Estimates from a network trained on simulations for materials that may not exist.

When trigonal FeTeS [P3m1, No. 156] is calculated with ML-r2SCAN+rVV10, the Debye temperature from the first moment of the phonon density of states is 350 K.
When monoclinic AgNiIn2Te2Se2 [C2, No. 5] is calculated with ML-r2SCAN+rVV10, the Debye temperature from the first moment of the phonon density of states is 230 K.